Machine-learning estimates, not calculations

With surrogate r²SCAN+rVV10, we obtain for the orthorhombic SrGa2Te4 (110)/hexagonal BN (0001) interface a work of separation of 0.22 J m-2.
Calculations on Cmcm Pd3S(001) on Pnma YCrO3(001) with surrogate r²SCAN+rVV10 (remark: this method failed a lab check: work of separation) yield a work of separation of 1.44 J m-2.
With surrogate r²SCAN+rVV10, we obtain for I41/amd WB(001) on F-43m AlSb(100) (remark: this method failed a lab check: work of separation) a work of separation of 1.83 J m-2.
With surrogate r²SCAN+rVV10, we obtain for the MAX-phase Ti2AlN (0001)/trigonal SiO2 (10-10) interface (remark: this method failed a lab check: work of separation) a work of separation of 3.91 J m-2.